In place of calculations or measurements, all entries below give a machine-learned model's estimate of what the named method would yield. Some random noise has been added.

Result for a single ruthenium interstitial at the junction of YPb₂ and Si(001) (remark: an idealized interface), surrogate r2SCAN level, bulk-to-interface transfer energy (dopant energy at the best interface site minus that in the semiconductor): -2.22 eV.
For a vacancy with two Bi and one Mg on neighbouring lattice sites in silicon, we find the surrogate HSE06 total complex binding energy (summed formation energies of the neutral constituents minus that of the neutral cluster) to be about 6.15 eV.
For a system consisting of a film of Co(0001) on BaO(001) (rock salt structure) with 1.1e15 atoms/cm² of hydrogen at the interface (remark: not checked against measurements), the surrogate r2SCAN work of separation (relaxed separated slabs minus the joined interface, per unit area, with the impurity on its preferred side) is about 0.6 J m⁻².
Property: pair binding strength (energy by which the neutral pair lies below its separate neutral constituents); system: tantalum substituting for W and strontium occupying one W site on neighbouring sites in ML WSe₂; surrogate HSE06 value: 0.74 eV.
For a substitutional zinc atom in the interfacial region of PtGe₂/Ge(111) (remark: an idealized interface), the interface segregation energy at the surrogate r2SCAN level of theory is -0.94 eV.
In the surrogate r2SCAN description of the Hf_i defect at an interface site in the V₃Si (A15)/Si(110) stack (remark: an idealized interface), the best-site segregation energy is about -2.83 eV.
The surrogate r²SCAN+rVV10 prediction for the relaxed separation work of In(101) on La-terminated La₂SiO₅(010) (X1 oxyorthosilicate structure) with silicon at a dose of 2.4e14 cm^-2 between them (remark: this method failed a lab check: a work of adhesion's change between two substrates) is about 0.8 J m⁻².
Q: What is the surrogate r²SCAN+rVV10 impurity-modified work of separation for Ir(111) deposited over fluorine at an areal density of 11.1 nm^-2 on HfO₂(101) (tetragonal zirconia structure) (remark: this method failed a lab check: a work of adhesion's change between two substrates)? A: about 2.5 J m⁻².
We report the surrogate r2SCAN segregation energy for a substitutional arsenic atom where Ga meets Si(110) (remark: an idealized interface) as -0.6 eV.
Q: What is the surrogate r2SCAN interfacial segregation energy (energy at the preferred interface site, taking the semiconductor interior as zero) for the magnesium-on-Ge substitution in the interfacial region of Hf₅Si₃/Ge(001) (remark: an idealized interface)? A: -1.7 eV.
Surrogate r²SCAN+rVV10 | In(101) in contact with MoB₂(101̄4) (rhombohedral MoB₂ structure) across an interface containing 5.3e14 hydrogen atoms per square centimetre (remark: this method has passed no lab check, and failed one on pairs that react) | relaxed adhesion energy (work per area to split the interface, minimized over which surface keeps the impurity) | about 1.2 J m⁻²
Surrogate r2SCAN predicts the work of separation after relaxation for Ru(0001) bonded to TaN(101̄0) (tungsten carbide structure) with a sheet density of 3.6e14 hydrogen atoms per cm² in between (remark: not checked against measurements) to be 1.75 J m⁻².
[surrogate HSE06] The pairing energy for neutral defects (isolated defects minus complex) for Ru on Ce's site next to Sn on Ce's site in ceria (CeO2) (Fm-3m) is 0.7 eV.
The predicted binding energy E_b (neutral pair from neutral constituents, positive if bound) for a pair made of B at an interstitial site and Co at an interstitial site in rutile titania, using surrogate HSE06, is -0.9 eV.
In this work, the E_bind (positive = bound) for neutral defects for a complex of Ge-site Pt and interstitial Al (Pt_Ge–Alᵢ) in zinc-blende SiGe (ordered alloy) at the surrogate HSE06 level is 2.38 eV.
Note on the Sc_i defect attached to a dopant-vacancy complex of composition Sb2V in Si (remark: all defects neutral): interstitial trapping energy with surrogate HSE06 is 2.8 eV.
